Note: every value here is a machine-learned estimate of the named method's result; none was calculated or measured. Some random noise has been added.

Method: ML-predicted r2SCAN; property: best-site segregation energy (interface minus semiconductor interior); structure: an interstitial Ti atom at the interface that Si(001) forms with amorphous Ho2Si2O7 (remark: an idealized interface; a learned potential made the glass); value: about -4.4 eV.
Method: ML-predicted r2SCAN; property: segregation energy (final minus initial energy as the dopant leaves the semiconductor interior for the best interface site); structure: Pd (fcc) on Si(001) with a single C interstitial at the interface (remark: an idealized interface); value: -2.6 eV.
Within the ML-predicted r2SCAN approximation, the dopant segregation energy (positive if the dopant prefers the semiconductor interior to every interface site) for FeB4 on SiGe(001) with the In_Si substitutional defect at the interface (remark: an idealized interface) takes the value -1.45 eV.
Evaluating the interfacial segregation energy for a single vanadium interstitial at the junction of TaGe2 and Si(110) (remark: an idealized interface) with ML-predicted r2SCAN gives -2.4 eV.
For the segregation energy (best interface site versus semiconductor bulk, negative values favour pile-up) for Zn on a host lattice site at the TaNi2Ga (relaxed from COD 1522471)/Si(110) interface (remark: an idealized interface), the ML-predicted r2SCAN value is about -1.96 eV.
The ML-predicted r2SCAN prediction for the interfacial segregation energy (energy at the preferred interface site, taking the semiconductor interior as zero) of the Ga-on-Si substitution in the interfacial region of CoSi/Si(111) (remark: an idealized interface) is about -1.0 eV.
Property: energy of segregation (dopant at the optimal interface site minus dopant in the semiconductor); system: an extra Pt atom between lattice sites at the interface between NiGe and Si(001) (remark: an idealized interface); ML-predicted r2SCAN value: -2.6 eV.
System: Sn occupying one Si site at the interface of Pt2Sn3 on Si(001) (remark: an idealized interface); functional: ML-predicted r2SCAN; segregation energy: -1.0 eV.
Next is one Mn atom in an interstitial position at the buried interface of amorphous Sn0.6Zn0.4O1.6-covered Si(001) (remark: an idealized interface; a learned potential made the glass), where ML-predicted r2SCAN puts the dopant segregation energy (best interface site relative to the semiconductor interior, negative if the interface is preferred) at about -0.9 eV.
Result for an extra Ta atom between lattice sites at the interface of Si(001) with an overlayer of amorphous Ta0.7La0.3O2.2 (remark: an idealized interface; a learned potential made the glass), ML-predicted r2SCAN level, solute segregation energy (energy with the dopant at its preferred interface site less that with it in the semiconductor): 0.4 eV.
ML-predicted r2SCAN energy of segregation (dopant at the optimal interface site minus dopant in the semiconductor) for Be on a host lattice site at the interface of Sr on Ge(001) (remark: an idealized interface): -1.0 eV.
